Values estimated by a neural network (not simulated directly)

With ML-DFT (r2SCAN), we obtain for ZnO4Cl6 (Pnnm, no. 58) a conduction-band effective mass of 4.3 mₑ.

With ML-DFT (r2SCAN), we obtain for the ruthenium germanide Ru13Ge2 (P-3m1, no. 164) a shear elastic modulus of 156 GPa.

Calculations on the (11-24) surface plane of LaRhSn intermetallic (P63/mmc, no. 194) with ML-DFT (r2SCAN) yield a surface formation energy of 0.94 J m⁻².

With ML-HSE06 with spin–orbit coupling, we obtain for InP/Ga0.875In0.125Sb, pseudomorphic on Hg0.5Mg0.5S(110) (remark: this method failed a lab check) a CBM of In0.125Ga0.875Sb relative to InP of 0.26 eV.

Calculations on Ba vacancy in NaBaSiO3(OH) (P21) (in the growth that favours it most) with ML-r²SCAN with HSE06 band edges (remark: further charges may be stable) yield an E_form (E_F at midgap) of 0.97 eV.

With ML-r²SCAN+rVV10, we obtain for Nb(110) on TaN-ended TaN(0001) (ε-TaN structure) (remark: this method failed a lab check) a work of separation W_sep of 4.47 J m⁻².

With ML-DFT (r2SCAN), we obtain for Y21Ta3Ga8Pt8 intermetallic (I4/mmm, no. 139) a predicted band gap of 0.00 eV.

With ML-DFT (r2SCAN), we obtain for Ge0.54Nb0.46O2.23 glass (remark: a learned potential made the glass) a total dielectric constant (electronic + ionic) of 10.8.

Calculations on the (21-37) surface plane of sodium barium oxide Na2Ba4O5 (R-3m, no. 166) (from the bulk band edges) with ML-hybrid DFT (HSE06) yield a VBM depth below vacuum of 3.69 eV.

Calculations on the S2Rh3Sn(11-23) surface (R-3m, no. 166) with ML-DFT (r2SCAN) yield a work function φ of 4.80 eV.

Calculations on the (100) surface of KAs2 (P21/m) with ML-DFT (r2SCAN) yield a surface formation energy of 0.19 J m⁻².

With ML-r²SCAN+rVV10, we obtain for C–H glass (95 at.% C and 5 at.% H, mass density 3.464 g cm⁻³) (remark: a learned potential made the glass) an energy of formation from the elements of 0.55 eV atom⁻¹.

With ML-r²SCAN with HSE06's shift, we obtain for amorphous 69.3ZrO2–18.3P2O5–12.4Al2O3 (mol%) (remark: a learned potential made the glass; this method failed a lab check) a predicted band gap energy by the Tauc method of 5.47 eV.

Calculations on amorphous La47Si25P15Al13 oxynitride with 30% N with ML-r²SCAN+rVV10 (remark: a learned potential made the glass) yield a Young's modulus E of 90 GPa.

With ML-r²SCAN+rVV10 with HSE06 band edges, we obtain for a SrPd2(110) contact on Zn2SnO4(001) [spinel (100)] (remark: this method failed a lab check) an n-SBH of -0.04 eV.

With ML-DFT (r2SCAN), we obtain for AlGaGeO5 (Pnnm, no. 58) a hole effective mass of 3.5 mₑ.